Learned estimates of DFT results for materials that may not exist (not simulated directly):

ThSi3Te4Pb8O32 in P1 | ML-DFT (r2SCAN) | Debye temperature of the mean phonon frequency: 682 K
SiTeO4 in P21/c | ML-DFT (r2SCAN) | Debye temperature of the mean phonon frequency: 865 K
RbSiSe in R-3m | ML-r²SCAN+rVV10 | Debye temperature of the mean phonon frequency: 313 K
SnCo2GeF12 in P-1 | ML-r²SCAN+U | Debye temperature of the mean phonon frequency: 579 K
Mo2Bi3La3I6O12 in Cc | ML-DFT (r2SCAN) | Debye temperature of the mean phonon frequency: 478 K
GeVO4 in C2/m | ML-r²SCAN+U | Debye temperature of the mean phonon frequency: 827 K
TlNaBr4 in Pnna | ML-r²SCAN+rVV10 | Debye temperature of the mean phonon frequency: 183 K
SnCdAg2SSe3 in Cc | ML-r²SCAN+rVV10 | Debye temperature of the mean phonon frequency: 253 K
LiTmFePSe3 in P4/nmm | ML-DFT (r2SCAN) | Debye temperature of the mean phonon frequency: 346 K
Sn2ZnMg3SrSe8 in P-1 | ML-r²SCAN+rVV10 | Debye temperature of the mean phonon frequency: 271 K
Pt2Pd45Zn15Li7 in C2/m | ML-DFT (r2SCAN) | Debye temperature of the mean phonon frequency: 293 K
olivine-type Mg2GeS4 | ML-DFT (r2SCAN) | Debye temperature of the mean phonon frequency: 452 K
Mn2CrO4 in Im-3m | ML-r²SCAN+U | Debye temperature of the mean phonon frequency: 682 K
Ti10Si7 in P-31m | ML-DFT (r2SCAN) | Debye temperature of the mean phonon frequency: 517 K
GaZnAgTe3 in Cm | ML-r²SCAN+rVV10 | Debye temperature of the mean phonon frequency: 230 K
Al2Ac2Sb2Se9 in Pm | ML-r²SCAN+rVV10 | Debye temperature of the mean phonon frequency: 277 K
Ga7In7Al2As16 in R-3 | ML-DFT (r2SCAN) | Debye temperature of the mean phonon frequency: 319 K
AuCsBr3 in C2/m | ML-r²SCAN+rVV10 | Debye temperature of the mean phonon frequency: 168 K
RbNa2TaO4 in I-42m | ML-DFT (r2SCAN) | Debye temperature of the mean phonon frequency: 557 K
PdMn3N in Pm-3m | ML-DFT (r2SCAN) | Debye temperature of the mean phonon frequency: 465 K
SrCu2F8 in I-4 | ML-DFT (r2SCAN) | Debye temperature of the mean phonon frequency: 551 K
CsOCN in Pnma | ML-r²SCAN+rVV10 | Debye temperature of the mean phonon frequency: 902 K
BaTi4O8 in P-1 | ML-r²SCAN+U | Debye temperature of the mean phonon frequency: 697 K
HgIBr in I212121 | ML-r²SCAN+rVV10 | Debye temperature of the mean phonon frequency: 151 K